Values estimated by a neural network for known or invented materials (not first-principles results):

Formula, Space group, Case, Functional, Remark, Result
"In0.3125Ga0.6875As0.75Sb0.25/InP0.75As0.25, (001) orientation, at the in-plane lattice constant of InP", -, -, ML-HSE06 + SOC, this method failed a lab check, valence band offset ΔE_v (positive if lower in the second layer) 0.55 eV
NbH2/InGaAs2(001) interface, -, -, ML-r2SCAN, -, interfacial energy 1.00 J/m²
CsLaMgBr6, "P-31c, no. 163", -, ML-r2SCAN+rVV10, -, CBM effective mass 32 m_0
Cd3Ti on amorphous Al2O3 with 7 O/nm² between them, -, -, ML-r2SCAN, a learned potential made the glass, unrelaxed work of adhesion 2.81 J/m²
Sr5Si3/6H-SiC(0001) interface, -, -, ML-r2SCAN with HSE06 band edges, this method failed a lab check, Schottky barrier to the conduction band 0.80 eV
"BaSnO3/Ca0.5Ba0.5HfO3, (001) orientation, at the in-plane lattice constant of SrTiO3", -, -, an ML model of a dielectric-dependent hybrid + SOC, this method failed a lab check, valence band offset ΔE_v (positive if lower in the second layer) -0.29 eV
Sr6Au2In, Immm, -, ML-r2SCAN, -, plasma frequency ω_p 1.85 eV
Mn5NbIrW, P3m1, -, ML-r2SCAN, -, plasma frequency ω_p 1.57 eV
a-Al3Te7, -, -, ML-r2SCAN+rVV10, a learned potential made the glass, Young's modulus E 24.0 GPa
FeGe2, I4/mmm, -, ML-r2SCAN, without LO-TO splitting, maximum zone-center phonon frequency (no LO-TO splitting) 284 1/cm
Cs4B6Ge5Au6, "F23, no. 196", temperature: 300, ML-r2SCAN, -, "average LTC at 300 K excluding isotope scattering, from r2SCAN Boltzmann transport calculations 0.39 W/(m K)"
"AlSb0.5625As0.4375/InSb0.1875As0.8125, (001) orientation, at the in-plane lattice constant of In0.0625Al0.9375Sb", -, -, ML-HSE06 + SOC, this method failed a lab check, conduction band offset ΔE_c (positive if lower in the first layer) -1.04 eV
YAs on 6H-SiC(0001), -, -, ML-r2SCAN with HSE06 band edges, this method failed a lab check, Schottky barrier to the conduction band 1.34 eV
"Hg0.5625Zn0.3125Cd0.125S0.125Se0.875/In0.125Ga0.875As0.125Sb0.875, (110) orientation, at the in-plane lattice constant of InP", -, -, ML-HSE06 + SOC, this method failed a lab check, conduction band offset ΔE_c (positive if lower in the first layer) 0.96 eV
MgSn2O3, Pnma, "Mg on Sn's site, in the growth that favours it most", ML-r2SCAN with HSE06 band edges, further charges may be stable, defect formation energy at mid-gap 0.89 eV
Mg2CdIn2Se3O2, "P-4m2, no. 115", H_i center, "an ML model of the study of a defect (r2SCAN+rVV10, against HSE06's band edges)", further charges may be stable, "energy of formation of the defect with the Fermi energy at the gap centre, in the growth limit that favours it 0.97 eV"